{"compound": "Rh on O-terminated diamond(111)", "method": "ML-r²SCAN with HSE06 band edges", "remark": "this method failed a lab check", "electron barrier [eV]": 3.7}
{"compound": "MgIn on Si(001), with Li segregation", "method": "ML-r²SCAN with HSE06 band edges", "remark": "this method failed a lab check", "electron barrier [eV]": 0.3}
{"compound": "ZrGa₂ on Ge(110)", "method": "ML-r²SCAN with HSE06 band edges", "remark": "this method failed a lab check", "electron barrier [eV]": 0.4}
{"compound": "LaCu2 on 3C-SiC(001)", "method": "ML-r²SCAN with HSE06 band edges", "remark": "this method failed a lab check", "electron barrier [eV]": 0.5}
{"compound": "ScSn2 on AlN(10-10)", "method": "ML-r²SCAN with HSE06 band edges", "remark": "this method failed a lab check", "electron barrier [eV]": 2.2}
{"compound": "LaSe on O-terminated diamond(111)", "method": "ML-r²SCAN with HSE06 band edges", "remark": "this method failed a lab check", "electron barrier [eV]": 4.0}
{"compound": "YIr₂ on InAlAs₂(001)", "method": "ML-r²SCAN with HSE06 band edges", "remark": "this method failed a lab check", "electron barrier [eV]": 0.3}
{"compound": "PdSn on InGaAs2(110)", "method": "ML-r²SCAN with HSE06 band edges", "remark": "this method failed a lab check", "electron barrier [eV]": 0.0}
{"compound": "Cu₂As on diamond(110)", "method": "ML-r²SCAN with HSE06 band edges", "remark": "this method failed a lab check", "electron barrier [eV]": 4.1}
{"compound": "Pd₅B₂ on β-Ga₂O₃(010)", "method": "ML-r²SCAN with HSE06 band edges", "remark": "this method failed a lab check", "electron barrier [eV]": 0.7}
{"compound": "YRh5 on Si(111)", "method": "ML-r²SCAN with HSE06 band edges", "remark": "this method failed a lab check", "electron barrier [eV]": 0.5}
{"compound": "ScRu on Si(111), with segregated Hf", "method": "ML-r²SCAN with HSE06 band edges", "remark": "this method failed a lab check", "electron barrier [eV]": 0.3}
{"compound": "TaV₂ on GaP(001)", "method": "ML-r²SCAN with HSE06 band edges", "remark": "this method failed a lab check", "electron barrier [eV]": 1.2}
{"compound": "WSi₂ on 6H-SiC(0001̄)", "method": "ML-r²SCAN with HSE06 band edges", "remark": "this method failed a lab check", "electron barrier [eV]": 1.3}
{"compound": "Ti₅Si₃ on GaN(101̄0)", "method": "ML-r²SCAN with HSE06 band edges", "remark": "this method failed a lab check", "electron barrier [eV]": 0.7}
{"compound": "Ni₂Ga₃ on 3C-SiC(001)", "method": "ML-r²SCAN with HSE06 band edges", "remark": "this method failed a lab check", "electron barrier [eV]": 0.7}